| crystal | space group | theory | result |
|---|---|---|---|
| La2AgB2 | Cmmm, No. 65 | ML-DFT-r2SCAN | interband ε2 (0.5 eV) 44.7 |
| SrMnFe4O7 | P1, No. 1 | ML-r2SCAN+U | log moment slope with log volume 0.17 |